Estimated by a model fitted to DFT

With ML-estimated DFT-HSE06, we obtain for a nearest-neighbor Ca_Si–Se_N pair in β-Si3N4 [P63/m, no. 176] (remark: shallow levels aren't counted) a (+/2+) thermodynamic transition level above the valence band edge of 0.04 eV.
With ML-estimated DFT-HSE06, we obtain for a nearest-neighbor F_C–O_C pair in 4H-SiC (remark: shallow levels aren't counted) a (3+/5+) thermodynamic transition level above the valence band edge of 0.17 eV.
With ML-predicted DFT-HSE06, we obtain for Ta on Hf's site next to Ti on Hf's site in HfO2 [Pca21] a binding energy of the complex for Fermi energy at mid-gap (energy cost of separating the pair) of 0.15 eV.
Calculations on a nearest-neighbor Ba_Zr–C_O pair in monoclinic HfZrO4 [Pc, no. 7] (alloy in an ordered configuration) with surrogate DFT-HSE06 yield a binding energy of the complex for (Ba_Zr–C_O)^4- from Ba_Zr^2- + C_O^2- (energy cost of separating the pair) of -1.24 eV.
Calculations on a vacancy of Ga next to interstitial O in wurtzite GaN [P63mc] with ML-estimated DFT-HSE06 (remark: shallow levels aren't counted) yield a (-/0) thermodynamic transition level above the valence band edge of 1.64 eV.
With ML-DFT-HSE06, we obtain for N on O's site next to Ta on Ti's site in rutile TiO2 [P42/mnm] a binding energy of the complex for (N_O–Ta_Ti)^0 from N_O^- + Ta_Ti^+ (energy cost of separating the pair) of 0.06 eV.
Calculations on a nearest-neighbor Vac_O–H_i pair in low quartz (SiO2) with estimated DFT-HSE06 yield a binding energy of the complex for (Vac_O–H_i)^3+ from Vac_O^2+ + H_i^+ (energy cost of separating the pair) of -1.32 eV.
With ML-predicted DFT-HSE06, we obtain for a nearest-neighbor Mn_Zr–Ta_Zr pair in monoclinic ZrO2 [P21/c, no. 14] a binding energy of the complex for (Mn_Zr–Ta_Zr)^- from Mn_Zr^2- + Ta_Zr^+ (energy cost of separating the pair) of 0.52 eV.
With surrogate DFT-r2SCAN, we obtain for diffusion of the P_O-Vac_O complex in corundum Al2O3 (-1 charge state) a migration barrier of 4.98 eV.
With estimated DFT-HSE06, we obtain for F on O's site next to a vacancy of O in MgO [Fm-3m] a binding energy of the complex for (F_O–Vac_O)^2+ from F_O^+ + Vac_O^+ (energy cost of separating the pair) of -0.42 eV.
With estimated DFT-HSE06, we obtain for a nearest-neighbor B_Ga–Zr_Ga pair in GaP a binding energy of the complex for (B_Ga–Zr_Ga)^+ from B_Ga^0 + Zr_Ga^+ (energy cost of separating the pair) of 0.1 eV.
With estimated DFT-HSE06, we obtain for a nearest-neighbor Si_Ge–Fe_i pair in Ge (remark: shallow levels aren't counted) a (0/+) thermodynamic transition level below the conduction band edge of 0.29 eV.